{"formula": "HfAgYS4", "sg": "Imma, #74", "xc": "ML-r2SCAN meta-GGA", "electron effective mass [m0]": 0.41}
{"formula": "AlLi5F8", "sg": "P4332, #212", "xc": "ML-r2SCAN meta-GGA", "hole eff. mass [m0]": 18.3}
{"formula": "C16H38I2N4O2", "sg": "P-1", "xc": "ML-r2SCAN+rVV10", "formation energy [eV per atom]": -0.25}
{"formula": "LaGa3Cu2Sb5Au6", "sg": "P3m1, #156", "xc": "ML-r2SCAN meta-GGA", "bulk modulus B0 [GPa]": 86}
{"formula": "Ga2AgSbSe2", "sg": "I-4m2, #119", "case": "selenium vacancy (V_Se), growth conditions giving the lowest defect formation energy", "xc": "ML-r2SCAN+rVV10 with HSE06 band edges", "remark": "further charges may be stable", "formation energy for EF in the middle of the band gap [eV]": 1.74}
{"formula": "a-SnO2–La2O3–In2O3 (78 mol% SnO2, 16.5 mol% La2O3, 5.5 mol% In2O3)", "xc": "ML-r2SCAN+rVV10", "remark": "a learned potential made the glass", "Young's modulus E [GPa]": 106}
{"formula": "CaGa2O4", "sg": "C2/c", "case": "(13-1) surface, from the bulk band edges", "xc": "ML-HSE06 hybrid DFT", "ionisation energy [eV]": 7.85}
{"formula": "B2O3(01−11) covered by Pt(001)", "xc": "ML-r2SCAN+rVV10 with HSE06 band edges", "ΦBn [eV]": 4.12}
{"formula": "ThMn4Al8", "sg": "I4/mmm", "case": "(101) surface", "xc": "ML-r2SCAN meta-GGA", "γ_surf [J/m2]": 1.61}
{"formula": "Pt5Mn4", "sg": "I4/mmm, #139", "case": "Mn_Pt–Pt_Mn double antisite, charge: 0", "xc": "ML-r2SCAN meta-GGA", "formation energy of a pair of neighbouring anti-site defects [eV]": 0.64}
{"formula": "InTeI", "sg": "Pnma, #62", "case": "(103) facet", "xc": "ML-r2SCAN meta-GGA", "ionisation energy [eV]": 6.07}
{"formula": "AlPO4", "sg": "P3121, #152", "case": "titanium-on-aluminum substitution (Ti_Al)", "xc": "ML-r2SCAN with HSE06 band edges", "remark": "further charges may be stable", "ε(+/0) − Ev [eV]": 4.22}
{"formula": "ordered Rb0.75Na0.75Li0.5ZrTe3", "sg": "P21, #4", "xc": "ML-r2SCAN meta-GGA", "hole eff. mass [m0]": 0.78}
{"formula": "Sr2AlAsO6", "sg": "Fm-3m", "case": "(100) surface, from the bulk band edges", "xc": "ML-HSE06 hybrid DFT", "ionisation energy [eV]": 5.42}
{"formula": "CuFe4Al2Sr4O15", "sg": "P-1, #2", "xc": "ML-HSE06 hybrid DFT", "predicted E_gap [eV]": 0.68}
{"formula": "Ti3Si", "sg": "Pnma", "case": "(121) surface", "xc": "ML-r2SCAN meta-GGA", "electron work function [eV]": 3.90}
{"formula": "amorphous Au42Ni35P23 alloy (at.%)", "xc": "ML-r2SCAN meta-GGA", "remark": "a learned potential made the glass", "E_form [eV per atom]": -0.13}
{"formula": "MoPdMgO6", "sg": "P42nm, #102", "xc": "ML-r2SCAN meta-GGA", "electronic dielectric permittivity εel (r2SCAN meta-GGA)": 8.9}
{"formula": "bcc W", "case": "dilute Sc impurity", "xc": "ML-r2SCAN meta-GGA", "solution energy E_sol (elemental solute reference) [eV]": 0.17}
{"formula": "rutile-structured TiO2(110) covered by Pt(001)", "xc": "ML-r2SCAN+rVV10 with HSE06 band edges", "ΦBn [eV]": 0.69}
{"formula": "Ni2In3/c-BN(110) interface", "xc": "ML-r2SCAN meta-GGA", "interfacial energy γ [J/m2]": 3.82}
{"formula": "Ga8Cd15Ag8GeSe32", "sg": "P1, #1", "case": "(1-11) facet", "xc": "ML-r2SCAN meta-GGA", "γ_surf [J/m2]": 0.34}
{"formula": "NpYBa2O6", "sg": "C2/m, #12", "case": "(101) facet", "xc": "ML-r2SCAN meta-GGA", "γ_surf [J/m2]": 0.98}
{"formula": "Nb0.8N0.2O2.5 gate dielectric on 4H-SiC", "xc": "ML-r2SCAN with hybrid band edges", "remark": "a learned potential made the glass; this method failed a lab check", "Ec(Nb0.8N0.2O2.5) - Ec(4H-SiC) [eV]": -0.11}